ML-r2SCAN+rVV10 gives rhombohedral RbLuS₂(101̄4)/cubic perovskite RbCaF₃(100) (remark: this method failed a lab check) an ideal work of separation of 1.0 J m⁻².
ML-r2SCAN+rVV10 gives TiS₂/1L MoSi₂N₄ a work of adhesion W_adh for rigid separation of 0.3 J m⁻².
ML-r2SCAN+U and HSE06 gives BaMgMnF₆ (space group P3̄1c, #163) a high-frequency dielectric constant of 2.0.
ML-r2SCAN with HSE06 band edges predicts that a ZrCu₅/Si(111) stack (remark: this method failed a lab check) has an n-type SBH of 0.3 eV.
ML-HSE06 with spin–orbit coupling predicts that an InP/Al₀.₃₇₅Ga₀.₆₂₅P heterostructure grown on GaAs(110) (remark: this method failed a lab check) has a conduction band offset Ec(Al₀.₃₇₅Ga₀.₆₂₅P) − Ec(InP) of 0.3 eV.
ML-r²SCAN predicts that Sc2CoZnC (space group P4/mmm) has a plasma frequency ωp of 3.1 eV.
ML-r²SCAN gives Ir₂Ba₃ (space group P312, #149) a bulk modulus B of 30 GPa.
ML-r2SCAN+rVV10 with HSE06 band edges gives a film of tetragonal HfH₂(112) on HfGeO₄(110) (I4₁/amd), lattice match 2 (remark: this method failed a lab check) an n-type SBH of 1.5 eV.
ML-r2SCAN+rVV10 gives Cr₂VTe₂S₄ (space group P3m1, #156) a predicted Eg of 0.0 eV.
ML-r2SCAN+U predicts that Al2TeO6 (space group P42/mnm) (at 300 K) has an isotope-pure lattice thermal conductivity (LTC) of 34 W m⁻¹ K⁻¹.
ML-BEEF-vdW, on RPBE's structures predicts that the (001) surface of Sr5Ru3 (space group I4/mcm) has an O adsorption energy (BEEF-vdW) of -2.0 eV.
ML-r²SCAN gives CaMoZnAs (space group P4/nmm, #129) a bulk modulus B of 68 GPa.
ML-r²SCAN gives La23HfMg72 (space group P-6m2) a predicted Eg of 0.0 eV.
ML-r²SCAN predicts that Mn₇Ga₃NiIr₄(101̄0) surface (space group P6/mmm, #191) has a WF of 4.5 eV.
ML-r²SCAN predicts that Sr₇Ta₇Al₅As₈O₂₄ (space group Cc, #9) has a static k value of 16.
ML-r2SCAN+rVV10 gives K₂SeO₃(0001) surface (space group P3̄, #147) an ionization energy of 4.3 eV.